Task: estimate the ML-HSE06+SOC result for In0.3125Al0.6875P/In0.625Al0.375As0.8125P0.1875 on InP(001) (remark: this method failed a lab check).
Answer: hole barrier from the first layer into the second -0.3 eV

Task: estimate the ML-HSE06+SOC result for In0.1875Ga0.8125P/Si0.03125Ge0.96875 grown on GaAs(110) (remark: this method failed a lab check).
Answer: hole barrier from the first layer into the second -0.9 eV

Task: estimate the ML-HSE06+SOC result for ZnS0.4375Te0.5625/indium phosphide grown on AlAs(001) (remark: this method failed a lab check).
Answer: hole barrier from the first layer into the second 0.1 eV

Q: What does ML-HSE06+SOC give for gallium antimonide/In0.4375Al0.5625As grown on GaSb(001) (remark: this method failed a lab check)?
A: The hole barrier from the first layer into the second is 0.7 eV.